Surrogate-model predictions

Q: What does ML-predicted r²SCAN+rVV10 give for Ir(001) on top of WSi-ended W5Si3(110) (remark: this method has passed no lab check, and failed one on pairs that react)?
A: The work of separation is 5.81 J/m^2.

Q: What does ML-predicted r²SCAN+rVV10 give for P6_322 Ni3N(0001) on Fm-3m Ni(100)?
A: The work of separation is 4.47 J/m^2.

Q: What does ML-predicted r²SCAN+rVV10 give for P4/mmm MnPd(101) on P4/nmm NdOCl(001) (remark: this method failed a lab check: work of separation)?
A: The work of separation is 0.6 J/m^2.

Task: estimate the ML-predicted r²SCAN+rVV10 result for Cmce Ga(111) on Fm-3m Ag(110).
Answer: work of separation 1.86 J/m^2

Q: What does ML-predicted r²SCAN+rVV10 give for Fm-3m HoAs(100) on R-3m NaTmS2(10-14) (remark: this method failed a lab check: work of separation)?
A: The work of separation is 1.44 J/m^2.

Q: What does ML-predicted r²SCAN+rVV10 give for Fd-3m MgAl2O4(110) on P-4m2 AlGaAs2(112) [zincblende (110)]?
A: The work of separation is 1.37 J/m^2.

Task: estimate the ML-predicted r²SCAN+rVV10 result for P6_3/mmc NiSb(10-11) on P6_3/mmc Mg(0001).
Answer: work of separation 1.94 J/m^2

Q: What does ML-predicted r²SCAN+rVV10 give for NiAl(110) on top of rutile-structured TiO2(110) (remark: this method failed a lab check: a work of adhesion's change between two substrates)?
A: The work of separation is 1.32 J/m^2.

Task: estimate the ML-predicted r²SCAN+rVV10 result for I4/mcm Mo2B(101) on Fm-3m Ag(111).
Answer: work of separation 2.69 J/m^2

Task: estimate the ML-predicted r²SCAN+rVV10 result for Fm-3m InTe(110) on Fd-3m HfMo2(110).
Answer: work of separation 2.76 J/m^2

Task: estimate the ML-predicted r²SCAN+rVV10 result for Cmc2_1 WP2(111) on P6_3/mmc TaS2(0001).
Answer: work of separation 1.09 J/m^2

Task: estimate the ML-predicted r²SCAN+rVV10 result for Cmcm CrB(021) on Pnma Ca2Ge(100) (remark: this method failed a lab check: work of separation).
Answer: work of separation 2.16 J/m^2

Task: estimate the ML-predicted r²SCAN+rVV10 result for P63/mcm Nb5N6(0001) on P-1 Ca2V2O7(001) (remark: this method failed a lab check: work of separation).
Answer: work of separation 2.26 J/m^2

Task: estimate the ML-predicted r²SCAN+rVV10 result for Zr(0001) on top of tetragonal zirconia-structured ZrO2(101) (remark: this method failed a lab check: a work of adhesion's change between two substrates).
Answer: work of separation 2.23 J/m^2

Task: estimate the ML-predicted r²SCAN+rVV10 result for P2_13 CoSi(111) on 6H SiC(0001)A (remark: this method failed a lab check: work of separation).
Answer: work of separation 5.12 J/m^2

Q: What does ML-predicted r²SCAN+rVV10 give for Pm-3m TiRu(111) on Pbam Ca2SnO4(010) (remark: this method failed a lab check: work of separation)?
A: The work of separation is 3.34 J/m^2.